ML estimates for materials that may not exist.

1. interface of PbTiO3 with CaZrO3 on a (001) SrTi0.25Ge0.75O3 substrate: an ML model of a dielectric-dependent hybrid with spin–orbit coupling (remark: this method failed a lab check) VBO (PbTiO3 − CaZrO3) 1.48 eV
2. interface of β-(Al0.75In0.25)2O3 with β-(In0.125Ga0.875)2O3 on a (010) β-Al0.5Ga1.5O3 substrate: an ML model of a dielectric-dependent hybrid with spin–orbit coupling (remark: this method failed a lab check) VBO (β-Al1.5In0.5O3 − β-In0.25Ga1.75O3) -0.19 eV
3. interface of LaAl0.5In0.5O3 with CaHf0.5Ti0.5O3 on a (001) SrTiO3 substrate: an ML model of a dielectric-dependent hybrid with spin–orbit coupling (remark: this method failed a lab check) VBO (LaAl0.5In0.5O3 − CaHf0.5Ti0.5O3) 0.10 eV
4. PbHfO3/Sr0.5Pb0.5Zr0.75Ti0.25O3 on BaZrO3(001): an ML model of a dielectric-dependent hybrid with spin–orbit coupling (remark: this method failed a lab check) VBO (PbHfO3 − Sr0.5Pb0.5Zr0.75Ti0.25O3) 0.07 eV